melt-quenched amorphous Hf0.67Zr0.25Sr0.08Ox / ML-r2SCAN+rVV10 (remark: a learned potential made the glass) / density 8.04 g/cm³
melt-quenched amorphous indium zinc gallium oxide (In0.62Zn0.23Ga0.15O1.385) / ML-r2SCAN+rVV10 (remark: a learned potential made the glass) / density 6.43 g/cm³